| Compound | Symmetry | Method | Plasma frequency ωp [eV] |
|---|---|---|---|
| Ca4AcIr | I4/m | ML-r2SCAN meta-GGA | 2.27 |